Surrogate-model predictions

- Rb2TeCl6(100) covered by triclinic HfZrO4(001) [baddeleyite (001)]: ML-predicted r2SCAN+rVV10 work of separation 0.38 J m-2
- LaLuO3(100) covered by CdSnAs2(110): ML-predicted r2SCAN+rVV10 work of separation 1.17 J m-2
- CoAl2O4(110) covered by LaCuO3(10-14): ML-predicted r2SCAN+rVV10 (remark: this method failed a lab check: work of separation) work of separation 2.83 J m-2
- SnTe(100) covered by Ti5Te4(110): ML-predicted r2SCAN+rVV10 (remark: this method failed a lab check: work of separation) work of separation 0.43 J m-2
- Na3P(10-10) covered by NiB(010): ML-predicted r2SCAN+rVV10 (remark: this method failed a lab check: work of separation) work of separation 0.89 J m-2
- Co(0001) on Y2Si2O7(111): ML-predicted r2SCAN+rVV10 (remark: this method failed a lab check: a work of adhesion's change between two substrates) work of separation 0.89 J m-2
- BP(110) covered by SnS2(0001): ML-predicted r2SCAN+rVV10 work of separation 0.26 J m-2
- ZnSb2O6(100) covered by CuPN2(101): ML-predicted r2SCAN+rVV10 work of separation 1.33 J m-2
- TiNb3O6(10-11) covered by Bi(0001): ML-predicted r2SCAN+rVV10 (remark: this method failed a lab check: work of separation) work of separation 0.47 J m-2
- NaHF2(01-12) covered by Cr3C(010): ML-predicted r2SCAN+rVV10 (remark: this method failed a lab check: work of separation) work of separation 0.83 J m-2
- Imm2 Cu2GeTe3(010) on P63/mmc Be(10-11): ML-predicted r2SCAN+rVV10 work of separation 1.17 J m-2
- Fm-3m Al(111) on R-3 BaSnF6(01-12): ML-predicted r2SCAN+rVV10 (remark: this method failed a lab check: work of separation) work of separation 0.51 J m-2